Approximate values from a learned model for real and hypothetical materials:

According to ML-RPBE, the monoclinic Ta-Co compound Ta3Co7 (010) surface [C2/m, #12] has a RPBE-calculated hydrogen adsorption energy ΔE_H* of -0.73 eV. According to an ML model of the study of adsorption in HSE06 (starting from r2SCAN's structures), the (110) surface of Sc2PdIr [Fm-3m] has a ΔE_H* (HSE06) of -0.92 eV. At the ML-r2SCAN level, the trigonal Co-Be compound Co2Be (01-12) surface [P-3m1, #164] shows an O adsorption energy (r2SCAN) of -1.17 eV. At the ML-r2SCAN level, the triclinic KCa3GaCN4 (001) surface [P-1, #2] shows a ΔE_CH3* (r2SCAN) of 0.63 eV. According to ML-RPBE, the orthorhombic CaGe2S4 (001) surface [Pnma, #62] has a RPBE-calculated carbon adsorption energy ΔE_C* of 4.38 eV. According to an ML model of the study of adsorption in HSE06 (starting from r2SCAN's structures), the monoclinic Y-Sc-Mg compound YSc2Mg8 (100) surface [C2/m, #12] has a ΔE_H* (HSE06) of -0.78 eV. At the ML-RPBE level, the orthorhombic Bi3GeS2 (001) surface [Pmma, #51] shows a RPBE E_ad(CO) of 0.04 eV. According to ML-RPBE, the (112) surface plane of monoclinic Mg6Zr10Ti4N3 (magnesium zirconium titanium nitride) [C2/m, #12] has a RPBE E_ad(COOH) of -2.52 eV. According to ML-r2SCAN, the tetragonal V-Cr-Ga compound VCrGa (100) surface [I4mm, #107] has a ΔE_OH* (r2SCAN) of -1.73 eV. According to ML-RPBE, the orthorhombic KSn2I4Cl (011) surface [Cmcm, #63] has a RPBE-calculated nitrogen adsorption energy ΔE_N* of 2.21 eV. At the ML-BEEF-vdW, on RPBE's structures level, the cubic palladium dioxide (100) surface [Pa-3, #205] shows a BEEF-vdW sulfur adsorption energy E_ads of 0.01 eV. At the ML-RPBE level, the (001) surface of TiTcIr2 [P2/m] shows a RPBE-calculated nitrogen adsorption energy ΔE_N* of -0.67 eV. According to an ML model of the study of adsorption in HSE06+D4 (starting from r2SCAN's structures), the tetragonal Ti-Pd-Hg compound TiPd5Hg2 (211) surface [I4/mmm, #139] has a HSE06-D4 adsorption energy of CO of -1.68 eV. At the ML-r2SCAN level, the trigonal Ni-Cu compound Ni2Cu (0001) surface [P-3m1, #164] shows an O adsorption energy (r2SCAN) of 0.14 eV. According to ML-RPBE, the trigonal La3Sb2Se (10-10) surface [P-3m1, #164] has a RPBE-calculated oxygen adsorption energy ΔE_O* of -1.76 eV. At the ML-RPBE level, the (100) surface plane of cubic ScPtS (scandium platinum sulfide) [P213, #198] shows a RPBE-calculated oxygen adsorption energy ΔE_O* of -0.33 eV. At the ML model of the study of adsorption in HSE06+D4 (starting from r2SCAN's structures) level, the tetragonal La-Ni-Zn compound La2Ni3Zn5 (001) surface [P-4m2, #115] shows a HSE06-D4 adsorption energy of OH of -1.78 eV. According to an ML model of the study of adsorption in HSE06 (starting from r2SCAN's structures), the (110) surface of SrCoO2 [Cmcm] has a ΔE_ads(CO) at the HSE06 level of -0.60 eV. At the ML-RPBE level, the hexagonal Mn4SiC2 (10-10) surface [P63/mmc, #194] shows a RPBE-calculated oxygen adsorption energy ΔE_O* of -0.52 eV. According to ML-RPBE, the (010) surface plane of monoclinic Ba7CaNi4O20 (barium calcium nickel oxide) [C2/m, #12] has a RPBE-calculated chlorine adsorption energy ΔE_Cl* of -0.35 eV. At the ML model of the study of adsorption in HSE06 (starting from r2SCAN+rVV10's structures) level, the (11-1) surface plane of monoclinic CdMg2Te3 (cadmium magnesium telluride) [Cc, #9] shows a ΔE_O* (HSE06) of 1.24 eV. At the ML-r2SCAN level, the (10-110) surface plane of rhombohedral Bi2InTe4 (bismuth indium telluride) [R-3m, #166] shows a H adsorption energy (r2SCAN) of 0.22 eV. At the ML model of the study of adsorption in HSE06+D4 (starting from r2SCAN's structures) level, the (100) surface of Ca5Pt2ICl [I4/mcm] shows a H adsorption energy (HSE06+D4) of -0.69 eV. At the ML-RPBE level, the (114) surface plane of orthorhombic Ti5Ru6As (titanium ruthenium arsenide) [Immm, #71] shows a RPBE E_ad(OH) of -1.39 eV. At the ML-RPBE level, the (110) surface of K2PtAg3 [P4/mbm] shows a RPBE E_ad(OH) of -0.33 eV. At the ML-BEEF-vdW, on RPBE's structures level, the orthorhombic Y18Er4Te9RhAu3 (100) surface [Pnma, #62] shows a BEEF-vdW hydrogen adsorption energy E_ads of -0.98 eV. At the ML-RPBE level, the (311) surface of ErAu2 [Fd-3m] shows a RPBE-calculated hydrogen adsorption energy ΔE_H* of -0.33 eV. According to an ML model of the study of adsorption in HSE06+D4 (starting from r2SCAN's structures), the (10-10) surface plane of hexagonal LiSnP (lithium tin phosphide) [P63/mmc, #194] has a C adsorption energy (HSE06+D4) of 4.14 eV. At the ML-RPBE level, the cubic La-Au compound La2Au (111) surface [Fd-3m, #227] shows a RPBE E_ad(CO) of -2.35 eV. According to ML-r2SCAN, the (0001) surface of W2Nb [P63/mmc] has a ΔE_NH3* (r2SCAN) of -1.13 eV. According to ML-RPBE, the monoclinic Y3Ni2Ag3Te2Rh (001) surface [P21, #4] has a RPBE-calculated oxygen adsorption energy ΔE_O* of -0.65 eV. At the ML-RPBE level, the rhombohedral Sr-Pt-Au compound Sr3Pt8Au (02-21) surface [R3m, #160] shows a RPBE E_ad(CO) of -2.10 eV.